compound, theory, free energy of grain boundary segregation [eV]
Zn in the Ag matrix (T = 600 K), ML-r²SCAN, -0.14
P in the Al matrix (T = 650 K), ML-r²SCAN, -0.58
As in the Co matrix (T = 850 K), ML-r²SCAN, -0.56
As in the Al matrix (T = 500 K), ML-r²SCAN, -0.49
F in the Ta matrix (T = 900 K), ML-r²SCAN, -1.36
Ga in Cu at 850 K, ML-r²SCAN, -0.22
Be in the Pd matrix (T = 500 K), ML-r²SCAN, -0.54
B in Al at 900 K, ML-r²SCAN, -0.75
Sr solute in hcp Co at 400 K, ML-r²SCAN, -1.87
P in the Cu matrix (T = 650 K), ML-r²SCAN, -0.85
W in the Al matrix (T = 550 K), ML-r²SCAN, -0.36
Be in the Co matrix (T = 700 K), ML-r²SCAN, -0.32
O in the Cu matrix (T = 700 K), ML-r²SCAN, -0.82
F in Al at 900 K, ML-r²SCAN, -0.72
Br in the Ru matrix (T = 600 K), ML-r²SCAN, -1.58
Ru in the Rh matrix (T = 450 K), ML-r²SCAN, -0.11